A fitted model's guesses for possibly hypothetical materials.

Formula  Symmetry  Theory  Remark  Result
NaSn3TaS6  C2/c  ML-r2SCAN+rVV10  -  hole effective mass m_p* 0.7 m₀
β-Ga2O3/β-AlGaO3 heterojunction (substrate: β-Al1.25Ga0.75O3(010))  -  an ML model of a dielectric-dependent hybrid + spin-orbit coupling  this method failed a lab check  band offset CBM(β-AlGaO3) − CBM(β-Ga2O3) 1.2 eV
TaN(10-10) [P-6m2]/NdScO3(101) [Pnma], fit 3  -  ML-r2SCAN+rVV10 with HSE06 band edges  this method failed a lab check; 4f levels left out  barrier height Φ_Bn 3.1 eV
Sr2Ni2Zn3As3F5  R-3m  ML-r2SCAN  -  K_0 77 GPa
interface between Sn(100) and SiC(110) (zinc blende structure)  -  ML-r2SCAN+rVV10 with HSE06 band edges  -  barrier height Φ_Bn 0.5 eV
CaVOCl2  C2/m  ML-r2SCAN+rVV10  -  estimated band gap E_g 2.1 eV
a-Ge0.29Si0.19Se0.52  -  an ML model of a learned potential  -  mass per unit volume 3.9 g/cc
amorphous Al72Mg19Te9 oxide  -  ML-r2SCAN  a learned potential made the glass  estimated band gap (tail states included) 3.5 eV
AgCd2InSe4  I-42m  ML-r2SCAN  -  direction-averaged phonon thermal conductivity of the isotopically pure crystal at 300 K from the Boltzmann transport equation with r2SCAN 1.7 W/m-K
Zr2SeNi4Ge4  Pm  ML-r2SCAN  -  plasma frequency 2.4 eV
film of crystalline Mo3Ru on amorphous HfO2, interfacial oxygen 7 nm⁻²  -  ML-r2SCAN  a learned potential made the glass; this method failed a lab check  effective workfunction Φ_eff 4.6 eV
Ca4(HfN2)N2  P2/m  ML-HSE06  -  enthalpy of formation -1.1 eV/atom